Surrogate-model predictions

compound & system & theory & migration barrier [eV] \\
\hline
diamond-cubic C & boron hopping between interstitial positions, triply positive & surrogate r²SCAN & 1.26 \\
monoclinic ZrO$_{2}$ & scandium hopping between interstitial positions, triply positive & estimated HSE & 2.33 \\
3C-SiC & zirconium hopping between interstitial positions, net charge 0 & ML-r²SCAN & 1.86 \\
rutile TiO$_{2}$ & vacancy-assisted diffusion of substitutional lutetium on titanium sites, net charge -5 & ML-estimated r²SCAN & 2.11 \\